Machine-learning estimates, not calculations

Si-terminated Ti3SiC2(0001) (312 MAX type) covered by TiN(001) | ML-predicted r2SCAN+rVV10 (remark: this method has passed no lab check, and failed one on pairs that react) | work of separation: 1.8 J/m²
R-3m Sb(01-15) on I4/mmm Ba2ZrO4(001) | ML-predicted r2SCAN+rVV10 (remark: this method failed a lab check: work of separation) | work of separation: 0.44 J/m²
C2/m AlNbO4(110) on Fm-3m Cs2TeCl6(110) | ML-predicted r2SCAN+rVV10 | work of separation: 0.33 J/m²
R-3c AlF3(10-14) on I-43d Th3Sb4(110) | ML-predicted r2SCAN+rVV10 | work of separation: 1.23 J/m²
Pnma BaCO3(101) on R-3m NaN3(01-12) | ML-predicted r2SCAN+rVV10 | work of separation: 0.41 J/m²
I4mm BaSrTi2O6(110) [perovskite (100)] on P-43m Cu3NbS4(100) | ML-predicted r2SCAN+rVV10 | work of separation: 1.03 J/m²
Pm-3m ErMg(100) on F-43m NbRuSb(100) | ML-predicted r2SCAN+rVV10 (remark: this method failed a lab check: work of separation) | work of separation: 2.89 J/m²
P4_2/mnm ZnF2(110)/Pm-3m KHgF3(110) junction | ML-predicted r2SCAN+rVV10 | work of separation: 0.99 J/m²
Im-3m Na(100)/Fm-3m Yb(100) junction | ML-predicted r2SCAN+rVV10 | work of separation: 0.72 J/m²
Pm-3m HoHg(100)/P4/nmm PbClF(001) junction | ML-predicted r2SCAN+rVV10 (remark: this method failed a lab check: work of separation) | work of separation: 1.64 J/m²
P6_3/m Nb3Se4(10-10)/P4_2/mnm Bi2MgO6(110) junction | ML-predicted r2SCAN+rVV10 (remark: this method failed a lab check: work of separation) | work of separation: 3.87 J/m²
I4/mcm Co2B(211)/Fm-3m Au(111) junction | ML-predicted r2SCAN+rVV10 | work of separation: 2.91 J/m²
Fm-3m CoSi2(111)/P4_2/mnm ZnF2(100) junction | ML-predicted r2SCAN+rVV10 (remark: this method failed a lab check: work of separation) | work of separation: 0.57 J/m²
Pm-3n Nb3Pt(110) on Pm-3m YPt3(110) | ML-predicted r2SCAN+rVV10 | work of separation: 5.36 J/m²
I4/mmm WSi2(110)/Pm-3m SrTl(110) junction | ML-predicted r2SCAN+rVV10 | work of separation: 2.07 J/m²
Pm-3m LaMg(110)/P4_2/mnm TaO2(110) junction | ML-predicted r2SCAN+rVV10 | work of separation: 2.13 J/m²
TiSi(001) (FeB type) covered by Sr(001) | ML-predicted r2SCAN+rVV10 (remark: this method has passed no lab check, and failed one on pairs that react) | work of separation: 1.38 J/m²
Fm-3m Au(100)/P6_3/mmc Re(10-11) junction | ML-predicted r2SCAN+rVV10 | work of separation: 3.7 J/m²
Fm-3m Pd(110) on Fd-3m YIr2(110) | ML-predicted r2SCAN+rVV10 | work of separation: 4.79 J/m²
R-3m As(0001)/Pnma SrH2(001) junction | ML-predicted r2SCAN+rVV10 (remark: this method failed a lab check: work of separation) | work of separation: 0.53 J/m²
P212121 KAs(001) on P63/mmc MoTe2(0001) | ML-predicted r2SCAN+rVV10 | work of separation: 0.36 J/m²
Fm-3m Ag(111)/I4_1/amd YSi2(001) junction | ML-predicted r2SCAN+rVV10 | work of separation: 1.87 J/m²
Pm-3m Ni3Ge(111)/Pm-3m MgAu(111) junction | ML-predicted r2SCAN+rVV10 | work of separation: 2.44 J/m²
PbO(001) (litharge type) covered by Ni(001) | ML-predicted r2SCAN+rVV10 (remark: this method failed a lab check: a work of adhesion's change between two substrates) | work of separation: 1.21 J/m²